Estimates, from a fitted model

ML-estimated highest Raman-active frequency [wavenumbers]
NbH6ON3 is 3274
Na2Te2CuO8 is 825
NbZn2GaN4 is 809
TiCa2O4 is 693
CuCaS2 is 362
KNbGe6Te6O27 is 913
WB6 is 1060
AsInTeSe2 is 239
trigonal NiAl2H8 [P-3m1] is 2123
CuBr4O10 is 949
Tl2HfTe3 is 166
Pt7RuFe3BrO15 is 722
rhombohedral BiP [R3m] is 264
Cs2ReBr6 is 234
GaSb0.44P0.56 is 360
CuLi2Ge4O10 is 929
Cs3LaGe2P2Se10 is 401
Eu2Ge2O7 is 849
EuAsGe4 is 255
Nd3Tm3P4W2O23 is 1106
FeAs0.1P0.9Se3 is 500
CoTe3P is 448
Ni2BaN2 is 645
Ni2SrB2O6 is 1348